At the ML-r2SCAN+rVV10 level, Y4CPbSb (space group #63) shows a min. plasma freq. of 2.12 eV.
At the ML-r2SCAN level, Ag2Pd2Ca (space group P4/mbm) shows a min. plasma freq. of 4.28 eV.
According to ML-r2SCAN, LaSr4In2 (space group #136) has a min. plasma freq. of 1.08 eV.
At the ML-r2SCAN level, Sr2Zn3Cr2GeB (space group #69) shows a min. plasma freq. of 1.52 eV.
At the ML-r2SCAN level, ZrMn3Ni12 (space group #123) shows a min. plasma freq. of 2.85 eV.
At the ML-r2SCAN level, La6Mg14NiIr7 (space group #123) shows a min. plasma freq. of 2.15 eV.
According to ML-r2SCAN, MgIn2Mo (space group #123) has a min. plasma freq. of 3.52 eV.
According to ML-r2SCAN, Y3IrPt2In3 (space group #189) has a min. plasma freq. of 3.20 eV.
According to ML-r2SCAN, MgIr3(SO4)6 (space group R3) has a min. plasma freq. of 0.24 eV.
According to ML-r2SCAN, Ta16BiTe8As7 (space group #123) has a min. plasma freq. of 1.26 eV.
At the ML-r2SCAN level, Ba5Mn9Au2N (space group #127) shows a min. plasma freq. of 0.79 eV.
According to ML-r2SCAN+rVV10, Rb2Cr2TiTe6 (space group #12) has a min. plasma freq. of 0.21 eV.
At the ML-r2SCAN level, YbIr2B2 (space group #70) shows a min. plasma freq. of 1.86 eV.
At the ML-r2SCAN level, Sr2Ru2Ge2C (space group #174) shows a min. plasma freq. of 1.83 eV.
According to ML-r2SCAN, BaAu6Ru6 (space group #71) has a min. plasma freq. of 2.33 eV.
According to ML-r2SCAN, CoVSi3 (space group #63) has a min. plasma freq. of 1.53 eV.
According to ML-r2SCAN, CaPtZn2P (space group #44) has a min. plasma freq. of 4.42 eV.
According to ML-r2SCAN, Ga2Pt9In (space group P4/mmm) has a min. plasma freq. of 3.65 eV.
At the ML-r2SCAN level, Sr4Rh3C5 (space group #12) shows a min. plasma freq. of 0.52 eV.
At the ML-r2SCAN level, Ca2AcAg (space group #99) shows a min. plasma freq. of 2.28 eV.
At the ML-r2SCAN level, AuGe2Te4 (space group #147) shows a min. plasma freq. of 1.37 eV.
At the ML-r2SCAN level, SrNbB4 (space group I-42m) shows a min. plasma freq. of 2.73 eV.
At the ML-r2SCAN level, CaVGaPt (space group P-6m2) shows a min. plasma freq. of 1.58 eV.
According to ML-r2SCAN+rVV10, La8AsP3Se4 (space group #166) has a min. plasma freq. of 3.60 eV.